Estimates for ideal, clean interfaces

ML-predicted r2SCAN+rVV10 gives the orthorhombic Cu3Sn(001)/orthorhombic PdSi(011) interface a W_sep of 1.98 J/m^2.
ML-predicted r2SCAN+rVV10 predicts that Li(110) on Si2N2O(110) (sinoite structure) (remark: this method failed its lab check) has a W_sep of 2.36 J/m^2.
ML-predicted r2SCAN+rVV10 gives the trigonal BaZnO2(01-12)/defect chalcopyrite ZnAl2Te4(100) interface a W_sep of 0.51 J/m^2.
ML-predicted r2SCAN+rVV10 gives Fm-3m Cu(111) on P-6m2 MoP(10-10) a W_sep of 3.11 J/m^2.
ML-predicted r2SCAN+rVV10 predicts that Pm-3m Pd3Sn(111) on R-3c IrF3(0001) (remark: this method failed a lab check: work of separation) has a W_sep of 1.67 J/m^2.
ML-predicted r2SCAN+rVV10 gives the orthorhombic AgCuS(010)/cubic ZnAl2O4(100) interface a W_sep of 1.11 J/m^2.
ML-predicted r2SCAN+rVV10 gives the orthorhombic Rb2P3(111)/cubic CdS(100) interface a W_sep of 0.64 J/m^2.
ML-predicted r2SCAN+rVV10 gives the orthorhombic GeSe(100)/hexagonal BeO(10-10) interface a W_sep of 0.38 J/m^2.
ML-predicted r2SCAN+rVV10 gives Pnma TiSi(001) on P-421c Pd4S(100) a W_sep of 3.97 J/m^2.
ML-predicted r2SCAN+rVV10 predicts that the Cu3Au-type VIr3(111)/tetragonal MgH2(101) interface (remark: this method failed a lab check: work of separation) has a W_sep of 2.57 J/m^2.
ML-predicted r2SCAN+rVV10 gives the body-centered cubic W(111)/orthorhombic Ni3B(010) interface a W_sep of 5.81 J/m^2.
ML-predicted r2SCAN+rVV10 predicts that the cubic BaSe(100)/chalcopyrite CuBS2(110) interface has a W_sep of 0.47 J/m^2.